# Learned estimates of DFT results for known or invented materials (not calculations)

When Cr2GeO5 in P41 is calculated with ML-r2SCAN+U, the estimated band gap is 2.60 eV.